Estimated by a model fitted to DFT

According to ML-predicted DFT-r2SCAN, interstitial H (H_i) diffusion in Ga2O3 (C2/m, monoclinic) (β-phase, q=-1) has a migration barrier of 0.99 eV.
At the ML-estimated DFT-HSE06 level, the complex formed by Sc replacing Si and P replacing Ge in zinc-blende Si0.5Ge0.5 (alloy with ordered site occupancy) shows an association energy (P_Ge^• + Sc_Si′ → (P_Ge–Sc_Si)^×, positive = bound) of 0.94 eV.
According to ML-predicted DFT-HSE06, As on Si's site next to Cu on Si's site in α-quartz SiO2 (P3221) (remark: shallow levels aren't counted) has a (2-/4-) charge transition level above the VBM of 6.54 eV.
According to estimated DFT-HSE06, the complex formed by a F interstitial and As replacing Al in alpha-Al2O3 (R-3c, rhombohedral) (remark: shallow levels aren't counted) has a (0/1-) charge transition level above the VBM of 4.25 eV.